Surrogate-model predictions

According to ML-predicted r²SCAN+rVV10, the LaSeF(101̄0)/Ge(110) interface has an interfacial work of separation of 0.47 J/m².

According to ML-predicted r²SCAN+rVV10, the KLaS₂(0001)/cubic CdSe(111)A interface has an interfacial work of separation of 0.47 J/m².

At the ML-predicted r²SCAN+rVV10 level, Pmmn TaNi3(100) on Pnma SrCaSn(001) (remark: this method failed a lab check: work of separation) shows an interfacial work of separation of 2.13 J/m².

According to ML-predicted r²SCAN+rVV10, the Mo₃Si(111)/Zn(0001) interface has an interfacial work of separation of 3.32 J/m².

According to ML-predicted r²SCAN+rVV10, the FePt(100)/TaTe₂(201̄) interface has an interfacial work of separation of 1.59 J/m².

At the ML-predicted r²SCAN+rVV10 level, the Mo₅Ge₃(110)/Pm(0001) interface shows an interfacial work of separation of 3.11 J/m².

According to ML-predicted r²SCAN+rVV10, a film of Ca(111) on NiSi₂(111) (fluorite structure) (remark: this method has passed no lab check, and failed one on pairs that react) has an interfacial work of separation of 2.71 J/m².

According to ML-predicted r²SCAN+rVV10, the CuS(0001)/AlTi₄N₃(0001) interface has an interfacial work of separation of 4.9 J/m².

At the ML-predicted r²SCAN+rVV10 level, P2/c GdTaO4(010) on I222 Ag2BaSnSe4(001) shows an interfacial work of separation of 0.59 J/m².

According to ML-predicted r²SCAN+rVV10, Fm-3m VN(100) on Fdd2 PtF4(010) (remark: this method failed a lab check: work of separation) has an interfacial work of separation of 2.94 J/m².

According to ML-predicted r²SCAN+rVV10, the MgAg(110)/LuPd(111) interface has an interfacial work of separation of 2.15 J/m².

According to ML-predicted r²SCAN+rVV10, a film of W(110) on Si-terminated Mo₅Si₃(110) (W5Si3 structure) (remark: this method has passed no lab check, and failed one on pairs that react) has an interfacial work of separation of 4.3 J/m².

According to ML-predicted r²SCAN+rVV10, the PtSe₂(0001)/HoHg(110) interface has an interfacial work of separation of 1.68 J/m².

At the ML-predicted r²SCAN+rVV10 level, the Ca(110)/HoMg(100) interface shows an interfacial work of separation of 1.45 J/m².

At the ML-predicted r²SCAN+rVV10 level, the SrF₂(111)/Ba₂HfS₄(110) interface shows an interfacial work of separation of 0.51 J/m².

According to ML-predicted r²SCAN+rVV10, Pnma ZrPtGe(100) on P6/mmm MgB2(0001) has an interfacial work of separation of 4.74 J/m².